Estimates, from a fitted model

For each compound: ML-estimated bandgap [electron volts]; ML-estimated static dielectric constant
K3SmV1.96Ti0.04O8 3.57, 11.3
FeCuAs2O7 (P21/c) 2.01, 9.8
CS0.1O0.9 4.98, 2.95
CH5N2SnCl3 3.42, 7.1
CsNd2Ag2.3K0.7Te5 1.39, 13.7
ScB(TaO4)2 4.67, 24.0
Al1.83Ga0.17O3 8.14, 10.4
NaNbEu0.0002Y0.0074O3 3.49, 48.3
TlK0.7Ag0.3Se2 1.34, 16.1
BaAl3.96Ga0.04Se7 3.39, 11.7
Na0.5Si0.94Ge0.06Ba1.75Se4 2.74, 11.6
Na3WBrO4 4.80, 6.1
CoLiO8W3 1.17, 15.2
Rb2Mo3S3O16 3.00, 11.2
Nd4MnS6O 2.20, 20.5
Ga3GeNa3Se8 2.56, 9.5